# Values estimated by a neural network for materials that may not exist

When CuSiTe3 (R-3, #148) is calculated with ML-r²SCAN+rVV10, the Debye temperature Θ_D based on the mean phonon frequency ⟨ω⟩ is 286 K. We ran ML-r²SCAN on CrPd3Au12 (P4/mmm, #123) and found that its ρ·λ is 12.7 ×10⁻¹⁶ Ω m². We ran ML-DD-r²SCANH with spin-orbit coupling on TiSO4 (C2/c, #15) and found that its smallest vertical gap relative to the band gap E_g, both from DD-r2SCANH is 0.049 eV. We ran ML-r²SCAN shifted to the HSE06 gap on Rb3Mg3Ga2IrF18 (P21, #4) and found that its birefringence Δn at 589 nm is 0.0096.